README: all listed values are machine-learned estimates of what the stated method would give and should not be cited as calculations or measurements. Some random noise has been added.

Q: What is the ML-HSE06 binding energy (positive if they attract) (between neutral defects) for the Scᵢ-Ru_Si associate in zinc-blende Si₀.₅Ge₀.₅ (alloy in an ordered configuration)? A: about 1.8 eV.
For the binding energy for neutral pair from neutral constituents (energy cost of separating the pair) of As on Si's site next to Be on Si's site in zinc-blende SiGe (F-43m, an ordered alloy), ML-HSE06 yields 1.75 eV.
With the ML-HSE06 functional, the association energy (neutral defects, energy released on pairing) for the Au-Ta pair (Au_Ge–Ta_i) in α-Ge works out to about 2.0 eV.
Next is S at an interstitial site held at a vacant site bordered by two Ga in substitutional positions in diamond-cubic Ge (Fd-3m), where ML-HSE06 puts the sequential binding energy (energy with which the preformed neutral cluster holds one further neutral interstitial) at 4.52 eV.
ML-HSE06 predicts the binding energy of the added interstitial for an interstitial Co atom attached to a vacant site bordered by two Al in substitutional positions in Ge (remark: all defects neutral) to be 2.8 eV.
For Pt on Si's site next to Ta on Si's site in diamond cubic Si (Fd-3m), the ML-HSE06 binding energy (positive = bound) for neutral pair from neutral constituents is 2.2 eV.
For the Mo interstitial added to the dopant-decorated vacancy Te4V in Si-I, ML-HSE06 gives the sequential binding energy (energy with which the preformed neutral cluster holds one further neutral interstitial) as 0.16 eV.
Based on ML-HSE06, the pair binding energy for neutral defects (positive means attraction) for N on Ge's site next to interstitial Zn in zinc-blende SiGe (F-43m, an ordered alloy) is estimated at 2.91 eV.
Checked the ML-HSE06 stepwise interstitial binding energy for the complex formed when interstitial Pd joins a complex of one vacancy and two As on adjoining lattice sites in Ge (remark: all defects neutral) and got 2.9 eV.
The ML-HSE06 result for the interstitial-to-cluster binding energy of the Al interstitial attached to a monovacancy with two S substituted in its first shell in Si (remark: all defects neutral) is 3.83 eV.
For B on Si's site next to interstitial Hf in diamond cubic Si (Fd-3m), the binding energy E$_{b}$ (neutral pair from neutral constituents, positive means attraction) at the ML-HSE06 level of theory is 1.5 eV.
Based on ML-HSE06, the association energy (> 0 is attractive) for neutral defects for the Wᵢ–Ni_Ge center in zincblende SiGe (F4̄3m, No. 216, atomically ordered alloy) is estimated at 1.8 eV.
For Ti at an interstitial site trapped by a vacancy whose nearest neighbours include one Si in diamond-cubic Ge (Fd-3m), ML-HSE06 gives the neutral-interstitial binding energy as about 3.4 eV.
For As on Ge's site next to Bi on Ge's site in diamond-cubic Ge (Fd-3m), we find the ML-HSE06 complex binding energy (neutral pair from neutral constituents, energy released on pairing) to be 0.5 eV.
ML-HSE06 puts the E<sub>b</sub> (neutral defects, positive = bound) for a nearest-neighbor Pd<sub>Ge</sub>–Ru<sub>i</sub> pair in diamond-cubic germanium at 1.9 eV.
The predicted complex binding energy (neutral defects, energy cost of separating the pair) for a Cr–Pd defect pair (Cr(Ge)–Pd(i)) in zincblende Si0.5Ge0.5 (alloy in an ordered configuration), using ML-HSE06, is 1.6 eV.
Note on a complex of the S interstitial and a substitutional Ta atom in diamond-cubic germanium: binding energy Eb (energy released on pairing) for neutral defects with ML-HSE06 is 2.2 eV.
Within ML-HSE06, the binding energy (positive = bound) for neutral pair from neutral constituents for Ta on Ge's site next to Ta on Si's site in zinc-blende SiGe (F-43m, an ordered alloy) comes to 1.8 eV.
